Surrogate-model predictions

- wurtzite aluminium nitride [P6$_3$mc], vacancy-Cl pair (VAl–ClN): ML-predicted HSE06 (remark: shallow levels aren't counted) trap level E$_t$ − E$_v$ (+/0) 1.59 eV
- monoclinic HfO2 [P21/c], interstitial Cu next to interstitial K: estimated HSE06 binding energy E$_b$ for $\mathrm{Cu_{i}}^{2+}$ + $\mathrm{K_{i}}^{+}$ → ($\mathrm{Cu_{i}}$–$\mathrm{K_{i}}$)$^{3+}$ (energy cost of separating the pair) -0.29 eV